According to ML-r2SCAN meta-GGA, tetragonal Mo5Bi3 [I4/mcm, no. 140] (remark: without LO-TO splitting) has an ω_max(Γ) of 266 1/cm.
According to ML-r²SCAN+rVV10, triclinic HfNb2Cl6(011) [P-1, no. 2] has a surface energy of 0.20 J/m2.